Properties predicted by machine learning for materials that may not exist:

Sr2FeCu2ZnAs4 (space group P3m1) | ML-r²SCAN | magnitude of the spin polarisation P at the Fermi energy 0.0 %